## tetragonal Rb2AlH5 [P4/mmm, #123]
ML-DFT (r2SCAN) results
E_f: -0.30 eV/atom